These calculated values have been blurred a little, so none is exact.

For the complex formed by Ba on the Hf site and Sr on the Hf site (BaHf–SrHf) in monoclinic hafnium oxide (remark: the host may rearrange around Ba_Hf(0)), the binding energy E_b (energy cost of separating the pair) for Ba_Hf× + Sr_Hf′′ -> (Ba_Hf-Sr_Hf)′′ expected from approximate PBE0 is about 0.97 eV.
When the complex formed by W on the In site and interstitial O (W_In–Oᵢ) in bixbyite indium oxide (Ia-3, no. 206) is treated with approximate HSE, the metastable (2+/+) CTL below the CBM is about 1.59 eV.
For lead occupying Ge or Si lattice sites at the interface of germanium on (001)-oriented silicon (areal density 1.69 × 10¹⁴ cm⁻²), the band alignment shift δ(E_Ge − E_Si) expected from approximate HSE is about 0.0 eV.
For the complex formed by Hf on the Si site and a N vacancy (HfSi–VN) in beta-silicon nitride, we find the approximate r²SCAN (+/0) CTL above the VBM to be about 1.62 eV.
If you need the barrier to long-range migration in three dimensions for interstitial Cr (Crᵢ) diffusion in zinc-blende gallium phosphide (singly positive, unpaired electrons: 5), approximate r²SCAN gives about 0.4 eV.
Approximate r2SCAN+rVV10 with HSE06 band edges barrier height for electrons going from Zr₃GeO₈ to OsAl₂ for an OsAl₂ (001)/Zr₃GeO₈ (001) heterostructure: -0.80 eV.
When the complex formed by Hf on the La site and the H interstitial (Hf_La–Hᵢ) in A-type lanthanum oxide (remark: a level of Hf_La–H_i(-1) may be missing) is treated with approximate HSE, the (0/−) CTL below the CBM is about 0.10 eV.
The entry for In₀.₅Ga₀.₅P on GaAs(001) with H incorporated interstitially at the interface (areal density 1.56 × 10¹⁴ cm⁻²) records the approximate HSE ΔE_seg (In₀.₅Ga₀.₅P bulk → interface) as about 0.05 eV.
According to approximate HSE, the binding energy E_b (energy cost of separating the pair) for neutral pair from neutral constituents for the complex formed by an O vacancy and the H interstitial (V_O–Hᵢ) in monoclinic zirconia (remark: the atom fills the vacancy) equals about 2.7 eV.
Question: For the complex formed by Ca on the Ga site and Ge on the Ga site (CaGa–GeGa) in hexagonal gallium nitride, what is the binding energy E_b (energy cost of separating the pair) for Ca_Ga× + Ge_Ga• -> (Ca_Ga-Ge_Ga)• in approximate r²SCAN? Answer: about 0.30 eV.
For the P-doped a-Ti₀.₅₀Si₀.₅₀/Si contact (sample 3, dopant on Si site 1 in plane 5, with 4 Si neighbors), approximate HSE06+SOC gives the electron injection barrier shift as -0.55 eV.
Going by approximate r²SCAN, the segregation energy from bulk Ge for Ga in place of Ge or Si at the interface of Ge on Si0.25Ge0.75(001) (1.59×10¹⁴ per cm²) (remark: the alloy is an ordered stand-in) should be -0.03 eV.
This section concerns an InSb₀.₀₆₂₅As₀.₉₃₇₅/Ga₀.₇₅In₀.₂₅Sb heterostructure grown on GaSb(001), whose barrier height for electrons going from InAs₀.₉₃₇₅Sb₀.₀₆₂₅ to In₀.₂₅Ga₀.₇₅Sb in approximate HSE06+SOC is 0.67 eV.
For Tl in place of Ge or Si at the interface of Si0.5Ge0.5 on Si(110) (1.19×10¹⁴ per cm²) (remark: the alloy is an ordered stand-in), the relative energy when substituting for Si in the first Si₀.₅Ge₀.₅ atomic layer (main interface site = 0) expected from approximate r²SCAN is about 0.04 eV.
